Estimates, from a fitted model

# ML-estimated formation enthalpy [eV/at.]; ML-estimated total thermal conductivity [W/m·K]; ML-estimated Debye temperature Θ_D [kelvin]
Te₀.₁Ir₀.₉₁Se₁.₉: -0.40 4.53 239
RbZnN: -0.15 4.53 280
CaLu3GaH14: -0.45 2.54 415
Ca₃MgMo₂O₁₀: -2.8 2.22 443
SbO₄: -0.68 7.2 333
HfAs₁.₇₅₂Bi₁.₁₆₈: -0.54 6.3 217
HoSe2Tl [R-3m]: -1.5 1.13 182
MgBi: -0.27 16.2 159
Ba6MgFe2Mo6O22: -2.6 2.00 394
La₂AlSi₉: -0.34 14.5 415
WS₂O₇: -1.5 3.11 237
Zr₂Ni₃: -0.49 9.7 293
TiCdReO5: -2.2 2.59 416
Gd₃Mo₂: 0.00 5.6 181
Eu₃Co₄P₄: -1.0 8.4 315
SnTe₂: -0.21 1.66 153